At the ML-r2SCAN meta-GGA level, CaIr₂O₄(111) surface (Fd3̄m) shows a valence band maximum below the vacuum level of 2.8 eV.
According to ML-r2SCAN+rVV10, Sb9H7I2Mo (P-1) has a hole effective mass mp* of 1.8 m₀.
According to ML-HSE06 hybrid DFT, Rb₃Sr₂PuO₆ (C2/m) has a predicted band gap Eg of 3.2 eV.
According to ML-r2SCAN and r2SCAN+rVV10, niobium oxide trifluoride (Cmcm) has a high-frequency dielectric constant of 3.6.
At the ML-r2SCAN+rVV10 with HSE06 band edges level, a hexagonal YSi₂(101̄0) contact to Sr₃P₄(110) (remark: this method failed a lab check) shows a Schottky barrier Φn of 0.6 eV.
At the ML-r2SCAN meta-GGA level, the Ca–Ir exchange defect in Ca₂IrO₄ (Pbam) (charge: 0) shows a formation energy of a pair of neighbouring anti-site defects of 2.7 eV.
According to ML-r2SCAN meta-GGA, K₂SrCdF₆ (P2₁/c) (temperature: 300) has a mean κ_lat at 300 K with no phonon–isotope scattering (r2SCAN phonon BTE) of 1.0 W m⁻¹ K⁻¹.
At the ML-HSE06 hybrid DFT level, RaHg(PO₄)F (Cc) shows a predicted band gap Eg of 3.6 eV.
At the ML-r2SCAN+rVV10 level, Se₁₃Na₁₃N₃O₃ (P1̄) shows a predicted band gap Eg of 1.0 eV.
At the ML-HSE06 hybrid DFT level, amorphous Se₀.₈₆S₀.₁₄ (remark: a learned potential made the glass) shows a predicted band gap Eg excluding band-tail states of 2.3 eV.
According to ML-HSE06 + spin-orbit coupling, the Si₁₋ₓGeₓ (x = 0.28125)/Ge interface, strained to GaAs (001) (remark: this method failed a lab check) has a barrier height for electrons going from Si₀.₇₁₈₇₅Ge₀.₂₈₁₂₅ to Ge of 0.5 eV.
According to ML-r2SCAN+rVV10 with HSE06 band edges, monolayer ZrNCl on Ir(111) (remark: this method failed a lab check) has a Schottky barrier Φn of 0.5 eV.
At the ML-r2SCAN with HSE06 band edges level, Nb2AlC on SiGe(001) (remark: this method failed a lab check) shows a Schottky barrier Φn of 0.5 eV.
At the ML-r2SCAN+rVV10 with HSE06 band edges level, YOF(0001) (rhombohedral oxyfluoride structure) with an Ag(001) overlayer shows a Schottky barrier Φn of 2.9 eV.
At the ML-HSE06 hybrid DFT level, Zn₃AuGaS₅(11̄3) surface (P1) (from the bulk band edges) shows a valence band maximum below the vacuum level of 6.4 eV.
According to ML-r2SCAN meta-GGA, As dissolved in Cu at 800 K has a free energy of grain boundary segregation of -0.6 eV.
According to ML-r2SCANh, Li2BaSe2 (P-3m1) has a predicted band gap Eg of 3.5 eV.
According to ML-r2SCAN+rVV10 with HSE06 band edges, LiTaO₃(112̄0) (lithium niobate structure) with an Ag(111) overlayer has a Schottky barrier Φn of 1.2 eV.
At the ML-r2SCAN with HSE06 band edges level, F on O's site in Ta2SnPt2Pb2O13 (P212121) (in the growth that favours it most) (remark: further charges may be stable) shows a midgap formation energy of 0.6 eV.
At the ML-HSE06 hybrid DFT level, H in an interstitial position in calcium monoselenide (Fm3̄m) (remark: further charges may be stable) shows a transition level ε(0/+1) measured from the VBM of 1.7 eV.
According to an ML model of a dielectric-dependent hybrid + spin-orbit coupling, Ba0.5Pb0.5Zr0.5Sn0.5O3/SrHfO3 on Ba0.5Pb0.5TiO3(001) (remark: this method failed a lab check) has a barrier height for electrons going from Ba₀.₅Pb₀.₅Zr₀.₅Sn₀.₅O₃ to SrHfO₃ of 1.4 eV.
According to ML-r2SCAN+rVV10 with HSE06 band edges, Hf-terminated SrHfO₃(010) (orthorhombic perovskite structure) with a CuAu(101) overlayer has a Schottky barrier Φn of 2.8 eV.
According to ML-r2SCAN with HSE06 band edges, the Ni₃Sn₄–InAlAs₂(110) interface (remark: this method failed a lab check) has a Schottky barrier Φn of 0.6 eV.
At the ML-r2SCAN+rVV10 level, AlTa₄S₈(210) surface (F4̄3m) shows a workfunction of 4.7 eV.
According to ML-r2SCAN meta-GGA, the neutral Pt vacancy in Pt₂Si₃ (P6₃/mmc) (Pt-rich regime) has an energy of formation of 2.5 eV.
At the ML-r2SCAN meta-GGA level, amorphous Ga₀.₅₇Sn₀.₃₂Ta₀.₁₁Ox (remark: a learned potential made the glass) shows an ε(0) of 13.
At the ML-r2SCAN+rVV10 with HSE06 band edges level, a SrMg(100) contact to BaZrO₃(100) (remark: this method failed a lab check) shows a Schottky barrier Φn of 0.2 eV.
According to ML-r2SCAN+rVV10, Nb₂O₅(001) grown on WN(101̄0) (remark: this method failed a lab check) has an interface separation energy of 1.1 J/m2.
At the ML-r2SCAN+rVV10 level, amorphous Al₀.₃₄Ti₀.₃₁Ge₀.₃₁Ta₀.₀₄Ox (remark: a learned potential made the glass) shows an energy of formation of -2.7 eV atom⁻¹.
At the ML-r2SCAN meta-GGA level, Lu₃Sc₃Nb₃As₄C₄ (P2₁/c) shows a Drude plasma energy ħΩ_p of 2.0 eV.
According to ML-r2SCAN with HSE06 band edges, interstitial O in CrVO4 (I41/amd) (in the growth that favours it most) (remark: further charges may be stable) has a midgap formation energy of 3.0 eV.
According to ML-r2SCAN+rVV10, Sr₂CaBi₂(001) surface (P2₁/c) has a surface energy of 0.6 J/m2.